These calculated values have been blurred a little, so none is exact.

The predicted association energy (Al_Sc^{0} + H_i^{-} ⇌ (Al_Sc-H_i)^{-}, positive means attraction) for the (H_i–Al_Sc) defect complex in cubic Sc2O3 (remark: Al_Sc–H_i(-1) is lower with its parts further apart), using approximate PBE0, is about 0.14 eV.
The predicted association energy (As_N^{0} + F_i^{+} ⇌ (As_N-F_i)^{+}, positive means attraction) for the (F_i–As_N) defect complex in wurtzite GaN (remark: the host may rearrange around As_N–F_i(+1); As_N–F_i can rearrange into a lower defect; F_i can rearrange into a lower defect), using approximate HSE06, is 1.7 eV.
The predicted association energy (Fermi level at the valence band maximum, positive means attraction) for Ge on Si's site next to Ge on Si's site in diamond cubic Si (Fd-3m), using approximate HSE06, is about 0.1 eV.
Evaluating the association energy (Ga_Zn^{+} + Na_Zn^{-} ⇌ (Ga_Zn-Na_Zn)^{0}, positive means attraction) for Ga on Zn's site next to Na on Zn's site in wurtzite ZnO (P63mc) (remark: a level of Na_Zn may be missing) with approximate r2SCAN gives 0.60 eV.
The approximate HSE06 prediction for the association energy (Ta_Hf^{+} + Vac_O^{0} ⇌ (Ta_Hf-Vac_O)^{+}, positive means attraction) of the (Vac_O–Ta_Hf) defect complex in ordered Hf0.5Zr0.5O2 (Pc, atomically ordered alloy) is 0.45 eV.
For the (Sc_Si–P_Si) defect complex in 4H-SiC, the association energy (P_Si^{+} + Sc_Si^{-} ⇌ (P_Si-Sc_Si)^{0}, positive means attraction) expected from approximate r2SCAN is 0.2 eV.
For the (Sr_Hf–C_O) defect complex in monoclinic HfO2, the association energy (C_O^{-} + Sr_Hf^{2-} ⇌ (C_O-Sr_Hf)^{3-}, positive means attraction) at the approximate PBE0 level of theory is -0.69 eV.
Going by approximate r2SCAN, the association energy (Be_Al^{-} + Vac_N^{+} ⇌ (Be_Al-Vac_N)^{0}, positive means attraction) for the (Vac_N–Be_Al) defect complex in 2H-AlN should be about 1.42 eV.
Evaluating the association energy (Be_Ga^{-} + Vac_As^{-} ⇌ (Be_Ga-Vac_As)^{2-}, positive means attraction) for the (Vac_As–Be_Ga) defect complex in zinc-blende GaAs (remark: the host may rearrange around Be_Ga–v_As(-2); v_As can rearrange into a lower defect) with approximate HSE06 gives about -0.19 eV.
Evaluating the association energy (Cl_O^{-} + Ge_Al^{-} ⇌ (Cl_O-Ge_Al)^{2-}, positive means attraction) for the (Ge_Al–Cl_O) defect complex in alpha-Al2O3 (R-3c) (remark: the host may rearrange around Cl_O(-1)) with approximate r2SCAN gives about 2.47 eV.
With approximate HSE06, the association energy (Fermi level at the conduction band minimum, positive means attraction) for the (O_i–Hf_Si) defect complex in quartz (SiO2) (P3221) is about 1.3 eV.
